Provenance: each value below was estimated by a machine-learned model emulating the named method, and none was calculated or measured. Some random noise has been added.

We consider the Ru interstitial in the interfacial region of Hf3Si2/Si(001) (remark: an idealized interface), for which the surrogate r2SCAN segregation energy per atom (most stable interface position minus a position inside the semiconductor) is -2.46 eV.
What does surrogate r2SCAN give for the energy of segregation (dopant at the optimal interface site minus dopant in the semiconductor) of the N-on-Ge substitution sitting between the Ni2Si (Co2Si type) film and the Ge(001) surface (remark: an idealized interface)? -1.1 eV.
Applied to an extra B atom between lattice sites placed at the V3Ge (relaxed from COD 1538974)-on-Si(001) interface (remark: an idealized interface), surrogate r2SCAN gives the dopant segregation energy as about -3.6 eV.
For the segregation energy per atom (most stable interface position minus a position inside the semiconductor) for the N-on-Si substitution in the interfacial region of Pb/Si(001) (remark: an idealized interface), the surrogate r2SCAN value is -1.37 eV.
If surrogate r2SCAN is used for a single B interstitial at the interface of SiGe(110) with an overlayer of ZrGe2 (remark: an idealized interface), the resulting best-site segregation energy (interface minus semiconductor interior) is about -3.6 eV.
Going by surrogate r2SCAN, the interfacial segregation energy for one Pd atom in an interstitial position located at the Ge(111)/Mo3Si boundary (remark: an idealized interface) should be about -2.5 eV.
According to surrogate r2SCAN, the interface segregation energy (referenced to the dopant inside the semiconductor, negative if the best interface site attracts it) for the Na interstitial at the boundary between Ge(110) and a film of FeGe (remark: an idealized interface) equals about -1.60 eV.
For one Sc atom in an interstitial position at the boundary between Si(001) and a film of amorphous Zr0.7La0.3O1.85 (remark: an idealized interface; a learned potential made the glass), surrogate r2SCAN gives the segregation energy (energy change on moving the dopant from inside the semiconductor to its most stable interface site) as -3.7 eV.
As for an extra O atom between lattice sites at the plane of contact between Yb3Si5 (AlB2 type with ordered vacancies) and SiGe(001) (remark: an idealized interface), the segregation energy (dopant energy at the best interface site minus that inside the semiconductor) with surrogate r2SCAN comes out at about -1.6 eV.
System: an interface between Y and Ge(111) containing the Cr_i defect (remark: an idealized interface); functional: surrogate r2SCAN; segregation energy (energy change on moving the dopant from inside the semiconductor to its most stable interface site): -3.2 eV.
The surrogate r2SCAN segregation energy per atom (most stable interface position minus a position inside the semiconductor) for C on the Si sublattice at the interface that Si(111) forms with LaNi3 (relaxed from COD 1539220) (remark: an idealized interface) is about -0.6 eV.
[surrogate r2SCAN] The best-site segregation energy for a single O interstitial at the boundary between Si(001) and a film of NbS (remark: an idealized interface) is about -0.5 eV.
The surrogate r2SCAN functional places the solute segregation energy (energy with the dopant at its preferred interface site less that with it in the semiconductor) for an interstitial Mn atom at the interface of ScPd3 on Si(001) (remark: an idealized interface) at about -1.3 eV.
If you need the segregation energy (negative when the best interface site is more stable than a site inside the semiconductor) for the O interstitial placed at the Gd-on-Si(001) interface (remark: an idealized interface), surrogate r2SCAN gives about -1.76 eV.
If you need the best-site segregation energy for substitutional B at the boundary between Si(001) and a film of LaZn4 (remark: an idealized interface), surrogate r2SCAN gives -1.10 eV.
